Estimates, from a fitted model

For each compound: ML-estimated volume per atom [Å³]; ML-estimated bulk modulus [GPa]; ML-estimated thermal expansion coefficient [10⁻⁶/K]
Cs2TeP2O9 | 17.08, 35.8, 18.5
CrC4BO5 | 14.99, 38.1, 8.0
Tb4RuGa | 25.2, 68, 12.0
KH6CN2FO2 | 10.37, 18.1, 29.9
CeV4Se2O16 | 13.81, 49.5, 11.3
W0.4Ti0.6Ni3 | 11.78, 215, 10.2
Dy2CuTe2Se2O14 (P-1, triclinic) | 13.87, 64, 10.5
Mn2Ni3C3O12 | 9.58, 120, 11.3